Machine-learning estimates, not calculations

| Compound | Method | Remark | Work of separation W_sep [J m⁻²] |
|---|---|---|---|
| antimony(0001) on dysprosium dihydride (111) | ML-estimated r²SCAN+rVV10 | - | 0.82 |
| R32 Ni3Se2(10-11) on Pnnm RuSb2(101) | ML-estimated r²SCAN+rVV10 | this method failed a lab check: work of separation | 1.23 |
| tin(100)/α-cristobalite-type silica(101) stack | ML-estimated r²SCAN+rVV10 | this method failed a lab check: a work of adhesion's change between two substrates | 0.26 |
| P42/n Nb3Si(100) on Pm-3m LaZn(100) | ML-estimated r²SCAN+rVV10 | - | 3.16 |
| discandium carbide (01-11) on platinum(II) sulfide (110) | ML-estimated r²SCAN+rVV10 | this method failed a lab check: work of separation | 3.08 |
| NiMnSb(100) on zirconium silicate (110) | ML-estimated r²SCAN+rVV10 | this method failed a lab check: work of separation | 1.14 |
| CoGa₃(100) on tetragonal barium titanate (100) | ML-estimated r²SCAN+rVV10 | this method failed a lab check: work of separation | 1.65 |
| tantalum digermanide (10-10) on monoclinic HZO(001) [ferroelectric hafnia (100)] | ML-estimated r²SCAN+rVV10 | this method failed a lab check: work of separation | 1.63 |
| Bi₄Se₃(0001) on tetrapalladium sulfide (110) | ML-estimated r²SCAN+rVV10 | - | 2.02 |
| zirconium(0001) on titanium diboride (10-11) | ML-estimated r²SCAN+rVV10 | - | 4.48 |
| aluminum nitride (0001)A on rubidium hexachlorotellurate (111) | ML-estimated r²SCAN+rVV10 | - | 0.46 |
| aluminum arsenide (100) on potassium telluride (110) | ML-estimated r²SCAN+rVV10 | - | 0.91 |
| Cu₂MgSiS₄(010) on antimony telluride (0001) | ML-estimated r²SCAN+rVV10 | - | 0.28 |
| zirconium tritelluride (001) on Ba₂ZnO₃(001) | ML-estimated r²SCAN+rVV10 | this method failed a lab check: work of separation | 0.46 |
| ruthenium dioxide (110) on K₂Pt(110) | ML-estimated r²SCAN+rVV10 | this method failed a lab check: work of separation | 1.27 |
| lanthanum oxysulfide (01-11) on lithium phosphate (100) | ML-estimated r²SCAN+rVV10 | - | 0.59 |
| gadolinium orthogallate (001) on silver aluminum telluride (110) | ML-estimated r²SCAN+rVV10 | - | 0.75 |
| magnesium(0001) on HfRu(111) | ML-estimated r²SCAN+rVV10 | - | 3.24 |
| copper dialuminide (110) on Ti₃AlN(100) | ML-estimated r²SCAN+rVV10 | - | 2.64 |
| BiTi₈O₇(010) on bismuth oxyfluoride (001) | ML-estimated r²SCAN+rVV10 | this method failed a lab check: work of separation | 0.85 |
| Fm-3m Cu(100) on Fm-3m LaMg3(110) | ML-estimated r²SCAN+rVV10 | - | 2.56 |
| nickel ferrite (100) [spinel (110)] on strontium stannate (001) | ML-estimated r²SCAN+rVV10 | - | 3.09 |
| I4/mcm Cr5B3(101) on Fd-3m Si(100) | ML-estimated r²SCAN+rVV10 | this method failed a lab check: work of separation | 3.79 |
| niobium ditelluride (20-1) on Sc₃InN(111) | ML-estimated r²SCAN+rVV10 | - | 1.7 |